Approximate values: calculated results with some random noise added.

This section concerns the yttrium vacancy complexed with a fluorine-for-oxygen substitution (VY–FO) in cubic Y2O3 (Ia-3, #206) (remark: the host may rearrange around F_O–v_Y(+2); the host may rearrange around F_O–v_Y(+1)), whose (+/2+) thermodynamic transition level above the valence band edge in approximate HSE is about 0.8 eV.
The metastable (−/0) thermodynamic transition level below the conduction band edge obtained with approximate HSE for the strontium vacancy complexed with a sodium-for-strontium substitution (VSr–NaSr) in antiferrodistortive SrTiO3 (remark: sensitive to the host's soft mode; the perfect host can distort, which the reference lacks; the host may rearrange around Na_Sr–v_Sr(0)) is about 2.21 eV.
Note that the approximate dielectric-dependent hybrid+SOC VBO (first layer − the second layer) for the β-Ga1.75Al0.25O3–β-In0.25Al0.75GaO3 heterointerface (substrate: β-Al0.25Ga1.75O3(−201)) (remark: this method failed a lab check: barrier for holes) is -0.23 eV.
At the approximate r2SCAN+rVV10 with HSE06 band edges level, the VBO (bottom layer − the top layer) for MoSeTe on WSSe (remark: this method failed a lab check: barrier for holes) is about -0.41 eV.
Note on In0.9375Ga0.0625P/In0.5625Ga0.4375As on InP(001): VBO (first layer − the second layer) with approximate HSE06+SOC is -0.62 eV.
The E_bind for neutral defects (positive = bound) obtained with approximate HSE for the tungsten vacancy complexed with a rhenium-for-tungsten substitution (VW–ReW) in 2H-WSe2 (remark: the donor level of Re_W is probably too deep) is about 1.46 eV.
The entry for 1L SnS2 supported on WSi2 (110) (remark: the sheet didn't stay whole; this method failed a lab check: a barrier's change between two contacts, against spectra) records the approximate r2SCAN+rVV10 with HSE06 band edges n-type Schottky barrier height as -0.35 eV.
For reference, the approximate HSE E_bind for neutral defects (positive = bound) for a germanium-for-gallium substitution complexed with an aluminum-for-gallium substitution (GeGa–AlGa) in GaN is -0.08 eV.
Turning to α-CdP2 (100) deposited on palmierite-type Ba3P2O8 (01-15), the approximate r2SCAN+rVV10 with HSE06 band edges VBO (film − the substrate) amounts to about 3.15 eV.
Going by approximate r2SCAN with HSE06 band edges, the n-type Schottky barrier height for the Si (001)/Hf2Si interface, with Sb segregated at the interface (remark: this method failed its lab check) should be about 0.47 eV.
In the approximate HSE description of the vacancy complexed with substitutional indium (VGe–InGe) in Ge, the (−/0) thermodynamic transition level below the conduction band edge is 0.5 eV.
